Estimates for ideal, clean interfaces

Formula	Method	Remark	Work of separation [J/m²]
Fdd2 PdF4(100) on P63/mmc BaNiO3(10-10)	ML-r2SCAN+rVV10	-	1.64
film of orthorhombic NiSi(001) on trigonal Mg3Nb6O11(11-20)	ML-r2SCAN+rVV10	this method failed a lab check: work of separation	1.72
film of cubic RbAu(110) on B1 KI(110)	ML-r2SCAN+rVV10	-	0.34
R-3m Sb(0001) on Pm-3m NbIr3(110)	ML-r2SCAN+rVV10	-	3.03